| formula | method | remark | separation work [J/m2] |
|---|---|---|---|
| F-43m GaSb(100) on Fm-3m MgS(100) | ML-r²SCAN+rVV10 | this method failed a lab check | 0.39 |
| I4/mmm In(101) on Fm-3m HgF2(100) | ML-r²SCAN+rVV10 | this method failed a lab check | 2.27 |
| BeO(112̄0) [P6₃mc]/CaZnF₄(101) [I4₁/a] | ML-r²SCAN+rVV10 | this method failed a lab check | 1.22 |
| BaBr₂(100) [Pnma]/TiC(100) [Fm3̄m] | ML-r²SCAN+rVV10 | this method failed a lab check | 0.36 |
| BaTiO₃(112̄0) [R3m]/Zn₂SnO₄(101) [Imma] [spinel (111)] | ML-r²SCAN+rVV10 | this method failed a lab check | 1.33 |
| Li(111) [Im3̄m]/ZnAs(100) [Pbca] | ML-r²SCAN+rVV10 | this method failed a lab check | 1.80 |
| AlInAs₂(100) [P4̄m2] [zincblende (110)]/Ba₂Bi₂O₅(101̄) [P2₁/c] | ML-r²SCAN+rVV10 | this method failed a lab check | 0.94 |
| TaAs₂(201̄) [C2/m]/TmTl(100) [Pm3̄m], fit 2 | ML-r²SCAN+rVV10 | this method failed a lab check | 3.42 |